Surrogate-model predictions

We ran surrogate r2SCAN+rVV10 on the SrAg5(0001)/Mo3Al2C(100) interface and found that its W_sep is 2.4 J/m².
When the hexagonal CdSe(0001)A/Li3P(10-10) interface is calculated with surrogate r2SCAN+rVV10, the W_sep is 1.2 J/m².
We ran surrogate r2SCAN+rVV10 on the TiAl(001)/ZrGe2(010) interface and found that its W_sep is 4.6 J/m².
We ran surrogate r2SCAN+rVV10 on the NiSb2(010)/RbTbSe2(10-14) interface (remark: this method failed a lab check: work of separation) and found that its W_sep is 0.4 J/m².